Neural-network predictions for known or invented materials (not simulated directly):

[ML-r2SCAN meta-GGA] Sc₂PtGa₃ (R3̄m, rhombohedral): incompressibility = 121 GPa
[ML-r2SCAN meta-GGA] Fe-Co-Si glass (8 at.% Co and 3 at.% Si, balance Fe) (remark: a learned potential made the glass; the modulus is about 15% above a fully relaxed glass's): modulus of elasticity in tension = 152 GPa
[ML-r2SCAN+rVV10] 1L SnSe/Y (101̄0) interface: ideal work of separation (unrelaxed) = 4.1 J m-2
[ML-r2SCAN meta-GGA] Th₂LaP₂ON (R3m, rhombohedral): estimated VBM–CBM gap = 1.1 eV
[ML-HSE06 hybrid DFT] Sr₂HfO₄ (C2/m, monoclinic), niobium substitutional on hafnium (remark: further charges may be stable): trap level Et − Ev (+/0) = 3.6 eV
[ML-r2SCAN+rVV10] ordered Al₂Ge₀.₅Si₀.₅Te (I4̄, tetragonal), (211) surface: valence band maximum below the vacuum level = 5.0 eV
[ML-r2SCAN+rVV10 with HSE06 band edges] Fm-3m Ag(111) on R-3m SrZrN2(10-14) (remark: this method failed a lab check): n-type barrier height = 0.1 eV
[ML-HSE06 hybrid DFT] C9H11CuNSe3 (P-1): estimated VBM–CBM gap = 1.9 eV